Machine-learning estimates, not calculations

ML-predicted r2SCAN+rVV10 run on NbIr3(100) deposited on hexagonal MoS2(0001) (remark: this method failed a lab check: work of separation) finished: ideal work of separation (W_sep) = 1.91 J m-2
ML-predicted r2SCAN+rVV10 run on Os(0001) bonded to BaSO4(100) (remark: this method failed a lab check: a work of adhesion's change between two substrates) finished: separation work = 0.65 J m-2
ML-predicted r2SCAN+rVV10 run on Cmc21 WP2(010) on P-6m2 WC(11-20) finished: ideal work of separation (W_sep) = 3.24 J m-2
ML-predicted r2SCAN+rVV10 run on KI(110) deposited on AgBr(110) finished: ideal work of separation (W_sep) = 0.47 J m-2
ML-predicted r2SCAN+rVV10 run on CoAl(110) bonded to C49-structured TiSi2(001) (remark: this method has passed no lab check, and failed one on pairs that react) finished: separation work = 3.44 J m-2
ML-predicted r2SCAN+rVV10 run on WB2(0001) deposited on BaSi2O5(100) (remark: this method failed a lab check: work of separation) finished: ideal work of separation (W_sep) = 0.32 J m-2
ML-predicted r2SCAN+rVV10 run on SrMg2As2(0001) deposited on YI3(0001) finished: ideal work of separation (W_sep) = 0.27 J m-2
ML-predicted r2SCAN+rVV10 run on AgMg(110) bonded to Si-terminated V3Si(111) (remark: this method has passed no lab check, and failed one on pairs that react) finished: separation work = 2.27 J m-2
ML-predicted r2SCAN+rVV10 run on Ti5Al2C3(0001) deposited on CsICl2(01-12) (remark: this method failed a lab check: work of separation) finished: ideal work of separation (W_sep) = 3.17 J m-2
ML-predicted r2SCAN+rVV10 run on TaRu(111) deposited on SrAgP(0001) (remark: this method failed a lab check: work of separation) finished: ideal work of separation (W_sep) = 3.41 J m-2
ML-predicted r2SCAN+rVV10 run on Fe(110) bonded to NaCl(001) (remark: this method failed a lab check: a work of adhesion's change between two substrates) finished: separation work = 0.48 J m-2
ML-predicted r2SCAN+rVV10 run on TaP(101) deposited on YH2(111) finished: ideal work of separation (W_sep) = 2.55 J m-2